Machine-learning estimates for known or invented materials (not simulated directly)

We ran ML-RPBE on the (10-14) surface of MgGe(BO3)2 [R-3] and found that its CO adsorption energy using the revised PBE functional of Hammer, Hansen and Nørskov is -0.28 eV.

We ran ML-r2SCAN on Ba3HfMg3Co6CuAu7 [No. 146] and found that its compression modulus is 72 GPa.

When a (110)-oriented surface of K4(H3AsO4)(HSO4)2(SO4) [No. 2] is calculated with ML-r2SCAN, the γ_surf is 0.21 J m-2.

When Dy and Lu on each other's sites in DyLuCu2O4 [P-3m1] (charge: 0) is calculated with ML-r2SCAN, the total energy change on exchanging the positions of two nearby atoms is 0.09 eV.

We ran ML-r2SCAN+rVV10 on CaBi [P-6m2] and found that its G is 19.4 GPa.

When CaSc2Te2Se2 [No. 2] is calculated with ML-r2SCAN+rVV10 (remark: without LO-TO splitting), the top zone-centre optical mode is 269 cm⁻¹.

When Pnma NiSi(001) on Fm-3m Mg2Sn(111) is calculated with ML-r2SCAN+rVV10 with HSE06 band edges (remark: this method failed a lab check), the barrier height ΦBn is 0.00 eV.

We ran ML-r2SCAN+rVV10 with HSE06 band edges on a vacancy on the Mg sublattice in Cu2MgGeSe4 [No. 121] (remark: further charges may be stable) and found that its ε(−/0) − Ev is 0.05 eV.